crystal	symmetry	method	interband ε2 at 5 eV
Zr5Ga2P2	Cmce	ML-r²SCAN	10.0
Ir1 Li4 Se5	I4/m, no. 87	ML-r²SCAN	5.36